# ML estimates for real and hypothetical materials (not calculations)

Q: What does ML-DFT (r2SCAN) give for Y3RuAg (space group C2/m, no. 12)?
A: The unscreened plasma frequency is 2.43 eV.

Task: estimate the ML-DFT (r2SCAN) result for BaCaPd4Si4 (space group Pmma, no. 51).
Answer: G 35.1 GPa

Task: estimate the ML model of a learned potential result for melt-quenched amorphous aluminum lanthanum silicon tantalum oxide (La/(Al+La+Si+Ta) = 0.34, Si/(Al+La+Si+Ta) = 0.15, Ta/(Al+La+Si+Ta) = 0.07).
Answer: volumetric mass density 4.62 g/cc

Task: estimate the ML-DFT (r2SCAN) result for the (211) face of Lu2Ni2Al (space group P4/mbm, no. 127).
Answer: work function Φ 3.64 eV

Task: estimate the ML-r2SCAN+rVV10 with HSE06 band edges result for the trigonal CaCd2As2 (10-11)/hexagonal MoTe2 (0001) interface.
Answer: ΔEv (film relative to the substrate) 0.92 eV

Task: estimate the ML-RPBE result for the (001) surface of Cu2AlS3 (space group Imm2).
Answer: *CO adsorption energy ΔE from RPBE -0.46 eV

Task: estimate the ML-hybrid DFT (HSE06) result for ZrHf2O6 (space group C2/m, no. 12).
Answer: ε_inf 3.95

Task: estimate the ML-DFT (r2SCAN) result for the Re3Ru/amorphous HfO2 interface (remark: a learned potential made the glass; this method failed a lab check).
Answer: effective work function 4.18 eV

Q: What does ML-DFT (r2SCAN) give for CaY3Fe (space group Pm-3m, no. 221)?
A: The bulk resistivity at room temperature is 65 micro-ohm cm.

Task: estimate the ML-HSE06 + spin-orbit coupling result for a GaAs0.9375Sb0.0625/GaP heterostructure (substrate: GaP(001)) (remark: this method failed a lab check).
Answer: ΔEv (first layer relative to the second layer) 0.86 eV

Task: estimate the ML-DFT (r2SCAN) result for the (0001) face of SrCuP (space group P6_3/mmc, no. 194).
Answer: work function Φ 2.04 eV

Q: What does ML-DFT (r2SCAN) give for the AlMg/amorphous ZrO2 interface, with 2 interfacial O atoms per nm² (remark: a learned potential made the glass)?
A: The work of separation with slabs frozen at the interface geometry is 2.89 J m-2.

Q: What does ML-r2SCAN+rVV10 with HSE06 band edges give for the hexagonal Co (0001)/rhombohedral Bi2GeTe4 (0001) interface (remark: this method failed a lab check)?
A: The electron barrier height is -0.51 eV.

Task: estimate the ML-r2SCAN+rVV10 result for bilayer CdTeO3(H2O) (remark: this method failed a lab check).
Answer: work of separation W_sep 0.353 J m-2

Task: estimate the ML-r2SCAN+rVV10 result for Pm2MgScCuSnSe7 (space group P21/m).
Answer: hole effective mass mp* 0.80 mₑ

Task: estimate the ML-DFT (r2SCAN) result for Ti2Ga2SiN5 (space group P1, no. 1).
Answer: ΔHf -1.15 eV/atom